Estimated by a model fitted to DFT

Task: estimate the surrogate HSE06 result for a Ge atom occupying a Ga site next to a Li_i interstitial in wurtzite GaN in P63mc.
Answer: neutral complex dissociation energy -0.47 eV

Task: estimate the ML-predicted HSE06 result for the S_O-Zr_In pair in bixbyite In2O3 in Ia-3.
Answer: binding energy when E_F lies at the host's own trapped hole's level -1.63 eV

Task: estimate the ML-predicted HSE06 result for a Ti_In substitution beside tantalum at a zinc site in crystalline InGaZnO4, with Ga and Zn ordered in rows.
Answer: binding energy of the +3 complex -0.42 eV

Q: What does ML-predicted HSE06 give for Ga on Si's site next to Pd on Si's site in diamond cubic Si in Fd-3m?
A: The binding energy when E_F lies at the valence band's top is 1.2 eV.

Task: estimate the surrogate HSE06 result for a complex of Fe substituting for Sn and a N interstitial in rutile SnO2.
Answer: stabilization energy of the pair in Fe_Sn(0) + N_i(-1) → Fe_Sn–N_i(-1) 0.57 eV

Task: estimate the surrogate HSE06 result for the In_Hf-P_O pair in monoclinic HfO2.
Answer: binding energy (positive if they attract) (In_Hf(-1) + P_O(-1) → In_Hf–P_O(-2)) 0.23 eV

Q: What does estimated HSE06 give for the Ge-on-Al substitution and one Mn atom in an interstitial position side by side in wurtzite AlN?
A: The binding energy with pair and constituents neutral is 1.12 eV.

Q: What does surrogate HSE06 give for the V_O-Co_i pair in β-Ga2O3 in C2/m?
A: The binding energy when E_F lies at the conduction band's bottom is 0.36 eV.